Neural-network predictions for real and hypothetical materials (not first-principles results).

[ML-r2SCAN0] CdCa2SrRa2Ba2Cl16 (Cm): theoretical density = 3.60 g/cm^3
[ML-r²SCAN] V3NbC2P2 (P3m1): theoretical density = 5.94 g/cm^3